Estimates, from a fitted model

ML-estimated linear thermal expansion coefficient [ppm/°C]
Al1.977Fe0.028Si0.8955Ge0.0995O5 = 6.7
K3MnAl3H14 = 25.0
RbNbN2 = 15.4
Y2Hf4O11 = 7.6
Fe3Si0.9Ge0.1 = 12.2
Ba2Ge4Fe2O13 = 8.3
Zr2BTe = 8.5
Bi0.25Y0.75VO4 = 5.5
Ga2.01SiH0.43O2.53F3.47 = 14.7
MgO0.8S0.2 = 13.2
Cd4TbFe3O10 = 9.4
K2Co = 39.0
Eu2Ge2O7 = 5.8
CuI2 = 23.0
EuNi2 = 14.1
Lu2GeO5 = 6.8
La2Ir2O7 = 8.4
Sc5Ge2I9O34 = 18.8
Al0.87Fe1.13O3 = 7.8
Sn0.9Ga0.1 = 20.3
Li3In3N4 = 13.9
Mg3Al1.2Ga0.8C3O12 = 10.5
Ti3GaCN = 8.4
MoSe1.7Te0.3 = 9.2